## Ga₁₅ZrHfPa₃Lu₂₀C₃₂ (001) (#8)
ML-RPBE results
RPBE adsorption energy of H: -0.48 eV

## Os5Sn8 (C2/m), (110) surface
an ML model of the study of adsorption in HSE06+D4 (starting from r2SCAN's structures) results
E_ads(S) from HSE06+D4: -1.59 eV

## Rh2Pu3Se8 (C2/m), (11-1) surface
an ML model of the study of adsorption in HSE06+D4 (starting from r2SCAN's structures) results
E_ads(H) from HSE06+D4: -0.19 eV

## Mg₂₄ZrZn₃ intermetallic (#63), (110) surface
an ML model of the study of adsorption in HSE06+D4 (starting from r2SCAN's structures) results
E_ads(H) from HSE06+D4: -0.43 eV